Estimated by a model fitted to DFT

compound, symmetry, system, functional, remark, result
hexagonal La2O3, -, complex of As at an O site and F on the O site, ML-estimated HSE06, shallow levels aren't counted, thermodynamic 0/-2 level above the valence band 4.93 eV
wurtzite AlN, -, germanium in place of one aluminum atom next to rhenium at an aluminum site, surrogate HSE06, shallow levels aren't counted, transition level above valence band (+1/0) 3.99 eV
orthorhombic Si2N2O, -, 1NN complex of La occupying one Si site with one Y atom in place of a host Si atom, ML-estimated HSE06, shallow levels aren't counted, transition level above valence band (-1/-2) 2.58 eV
monoclinic HfO2, -, Si on the Hf sublattice and interstitial Co on neighbouring sites, estimated HSE06, shallow levels aren't counted, transition level above valence band (+1/0) 3.96 eV
wurtzite GaN, -, vacant N site beside a Si atom occupying a Ga site, surrogate HSE06, shallow levels aren't counted, transition level above valence band (+2/+1) 2.43 eV
diamond, -, extra F atom between lattice sites and an extra C atom between lattice sites side by side, ML-HSE06, shallow levels aren't counted, +1/0 charge-state transition energy above the VBM 0.2 eV
monoclinic ZrO2, -, single Mg atom replacing Zr directly beside P substituting for O, ML-predicted HSE06, shallow levels aren't counted, (+3/+1) level measured from the valence band maximum 2.8 eV
cubic GaAs, -, C on Ga's site next to Ga on As's site, surrogate HSE06, shallow levels aren't counted, energy of the +1/0 transition above the valence band top 0.23 eV
zinc-blende ZnS, -, interstitial H atom and F at a site normally held by S side by side, surrogate HSE06, shallow levels aren't counted, ε(+2/0) referenced to the valence band edge 1.39 eV
zinc-blende AlAs, F-43m, one Mg atom in place of a host Al atom directly beside C on the Al sublattice, estimated HSE06, shallow levels aren't counted, ε(0/-2) referenced to the valence band edge 1.96 eV
bixbyite Y2O3, -, first-neighbour pair formed by interstitial H and As at a site normally held by O, estimated HSE06, shallow levels aren't counted, transition level above valence band (0/-2) 4.14 eV
alpha-quartz SiO2, P3221, Mg on Si's site next to P on O's site, ML-HSE06, shallow levels aren't counted, transition level above valence band (-1/-2) 5.56 eV
bixbyite In2O3, Ia-3, C on O's site next to Y on In's site, ML-estimated HSE06, shallow levels aren't counted, +6/+4 ionization level above the VBM 1.43 eV
zinc-blende SiGe, -, "nearest-neighbour configuration of substitutional B on the Si site and a single N interstitial, an ordered alloy", ML-estimated HSE06, shallow levels aren't counted, transition level above valence band (0/-1) 0.67 eV
bixbyite Sc2O3, -, I_O-Li_i pair, estimated HSE06, shallow levels aren't counted, +4/+3 ionization level above the VBM 0.44 eV
"In0.5Ga0.5As, with In and Ga in alternate (001) planes (the real alloy is mostly random)", -, nearest-neighbour pair of the Ca-on-In substitution and an empty In lattice site, estimated HSE06, shallow levels aren't counted, 0/-1 thermodynamic level (from VBM) 0.37 eV
"Hf0.5Zr0.5O2 in hafnia's polar orthorhombic form, with Hf and Zr in alternate (001) planes", -, magnesium replacing a zirconium atom next to phosphorus at a hafnium site, ML-estimated HSE06, shallow levels aren't counted, position of the +1/-1 level above the VBM 1.22 eV
bulk 2H-WSe2, -, nearest-neighbor pair of a Li_i interstitial and a Cl_Se substitution, ML-HSE06, shallow levels aren't counted, +1/0 level relative to the VBM 1.32 eV
zinc-blende ZnTe, -, interstitial C as a nearest neighbour of the Re-on-Zn substitution, ML-predicted HSE06, shallow levels aren't counted, ε(-1/-2) − E_V 2.03 eV
4H-carborundum, -, complex formed by a Ti substitutional on Si and a vanadium substitutional on Si, surrogate hybrid DFT (HSE06), shallow levels aren't counted, charge-state transition level (0/-1) referenced to the VBM 1.99 eV
zinc-blende GaSb, F-43m, Ti on Ga's site next to Zr on Ga's site, ML-HSE06, shallow levels aren't counted, +2/0 level relative to the VBM 0.69 eV
"hafnon, HfSiO4", -, C atom occupying a Hf site paired with Si at a Hf site, surrogate HSE06, shallow levels aren't counted, transition level above valence band (+1/0) 1.05 eV
alpha-quartz GeO2, -, single Ge vacancy adjacent to a single Zn atom replacing Ge, estimated HSE06, shallow levels aren't counted, energy of the 0/-1 transition above the valence band top 2.51 eV
rutile SnO2, P42/mnm, substitutional Be on the Sn site as a nearest neighbour of Na on the Sn sublattice, estimated HSE06, shallow levels aren't counted, energy of the -2/-3 transition above the valence band top 1.91 eV
diamond cubic elemental silicon, Fd-3m, substitutional arsenic impurity complexed with a vanadium interstitial, estimated HSE, shallow levels aren't counted, transition level above valence band (+2/+1) 0.54 eV
zinc-blende InP, -, 1NN complex of As on the In sublattice with Y on the In sublattice, estimated HSE06, shallow levels aren't counted, (+1/0) level measured from the valence band maximum 0.84 eV
zinc-blende GaP, F-43m, 1NN complex of interstitial Cl with an interstitial H atom, surrogate HSE06, shallow levels aren't counted, ε(+2/0) referenced to the valence band edge 0.49 eV
zinc-blende ZnSe, -, Ca_Zn-Cl_i complex, estimated HSE06, shallow levels aren't counted, transition level above valence band (+1/0) 0.66 eV
h-BN, P63/mmc, Hf_B-Hf_B pair, ML-HSE06, shallow levels aren't counted, transition level above valence band (-1/-2) 5.35 eV
wurtzite ZnO, P63mc, complex of one Cu atom in an interstitial position and one Y atom in place of a host Zn atom at nearest-neighbour separation, ML-estimated HSE06, shallow levels aren't counted, +3/+2 level relative to the VBM 0.34 eV
alpha-Al2O3, R-3c, vacant aluminum site beside a vacant aluminum site, estimated HSE06, shallow levels aren't counted, transition level above valence band (-3/-4) 2.39 eV
molybdenite (MoS2), P63/mmc, nearest-neighbor pair of Se substituting for S and substitutional F on the S sublattice, surrogate HSE06, shallow levels aren't counted, (0/-1) level measured from the valence band maximum 1.31 eV